Estimates, from a fitted model

For each compound: ML-estimated Debye temperature Θ_D [K]; ML-estimated atomic volume Ω [Å³]; ML-estimated melting point [K]
gadolinium nickel arsenide GdNi2As2, 287 15.85 1700
cadmium lutetium sulfide CdLuS4 (space group F-43m), 255 21.5 1300
LaRu4Bi12, 173 26.3 1000
potassium strontium magnesium antimonide KSrMg6Sb5, 245 29.7 1300
intermetallic SnW, 302 19.20 1900
PMg3, 452 20.7 1200
strontium calcium antimonide SrCa3Sb2, 256 32.5 1800
palladium phosphide PdP, 295 15.45 1200
SbPIr, 393 18.25 1700
LuRhC2, 385 12.38 1900
magnesium ruthenium silicide MgRu3Si2, 466 13.29 1900
Y5Ga8Ni2, 353 19.43 1500
Fe0.9Co0.1Sb2S4, 241 21.7 910
LaGeRh, 231 21.7 1600
HoMn6O5Ga, 393 12.51 1700
molybdenum sulfide Mo5S, 347 15.26 1900
CeSbSe0.71S0.29, 235 26.7 1800
intermetallic ReYb, 190 20.7 1800
lanthanum iridium carbide LaIrC2, 330 15.20 2100
TiB1.26Co2.94, 560 10.25 1700
dysprosium palladium boride DyPdB, 268 15.91 1600
Cr6Er2Mg3S16Tl2, 292 19.88 1500
tin vanadium sulfide SnV4S8, 350 18.09 1500
Ru0.23Rh0.77, 485 13.64 2100
Zr5Ge2.53Ru0.47, 325 19.35 2200
lutetium cobalt germanide Lu3CoGe2, 271 20.3 1700
magnesium nickel phosphide MgNi2P2, 414 13.16 1400
Sr0.92Ni4Sb4.7Sn7.3, 264 22.5 1000
BCuSc, 510 12.67 1500
rubidium bromide RbBr2, 113 38.2 590
niobium cobalt germanide Nb2Co3Ge, 420 13.41 1800
intermetallic Ce3Pt, 141 29.1 1200